Surrogate-model predictions

low quartz (SiO2), vacancy on the Si site beside Be substituting for Si
functional: surrogate HSE06
complex binding energy, Be_Si(+1) + v_Si(0) → Be_Si–v_Si(+1): 2.57 eV